# Neural-network predictions (not calculations)

Q: What does ML-r2SCAN+rVV10 give for amorphous Si65Al23Co12 oxide (remark: a learned potential made the glass)?
A: The Young's modulus is 74 GPa.

Task: estimate the ML-r2SCAN+rVV10 result for non-crystalline Zr–Pb–O (24 at.% Zr, 14.1 at.% Pb and 62 at.% O) (remark: a learned potential made the glass).
Answer: Young's modulus 71 GPa

Task: estimate the ML-r2SCAN+rVV10 result for non-crystalline HfSbTe (atomic ratio Hf:Sb:Te = 17:21:62) (remark: a learned potential made the glass).
Answer: Young's modulus 25.6 GPa

Task: estimate the ML-r2SCAN+rVV10 result for amorphous B51Si42Hf7 oxynitride with 6% N (remark: a learned potential made the glass).
Answer: Young's modulus 48.9 GPa

Q: What does ML-r2SCAN+rVV10 give for amorphous Sb33Ge3Te64 (remark: a learned potential made the glass)?
A: The Young's modulus is 20.7 GPa.

Task: estimate the ML-r2SCAN+rVV10 result for non-crystalline Ti–Y–Si–O (30.1 at.% Ti, 2.7 at.% Y, 1 at.% Si and 66.2 at.% O) (remark: a learned potential made the glass).
Answer: Young's modulus 122 GPa

Task: estimate the ML-DFT-r2SCAN result for amorphous W52Mo48 (remark: a learned potential made the glass; the modulus is about 15% above a fully relaxed glass's).
Answer: Young's modulus 202 GPa

Q: What does ML-r2SCAN+rVV10 give for non-crystalline Ta–Zr–O (26.3 at.% Ta, 2.6 at.% Zr and 71.1 at.% O) (remark: a learned potential made the glass)?
A: The Young's modulus is 95 GPa.

Q: What does ML-r2SCAN+rVV10 give for amorphous C44H56 at 1.779 g/cm³ (remark: a learned potential made the glass)?
A: The Young's modulus is 101 GPa.

Q: What does ML-r2SCAN+rVV10 give for non-crystalline InAsSbSe (atomic ratio In:As:Sb:Se = 17:17:17:49) (remark: a learned potential made the glass)?
A: The Young's modulus is 26.3 GPa.

Q: What does ML-r2SCAN+rVV10 give for non-crystalline GaGeSbS (atomic ratio Ga:Ge:Sb:S = 16:7:32:45) (remark: a learned potential made the glass)?
A: The Young's modulus is 33.1 GPa.

Q: What does ML-r2SCAN+rVV10 give for non-crystalline SiB1.564 (2.292 g/cm3) (remark: a learned potential made the glass)?
A: The Young's modulus is 172 GPa.